A fitted model's guesses (not calculations):

Task: estimate the ML-r2SCAN+U result for trigonal Mg₁₂Sr₂Zn₄Ca₃O₂₁ (P3̄m1, No. 164).
Answer: G-modulus 84 GPa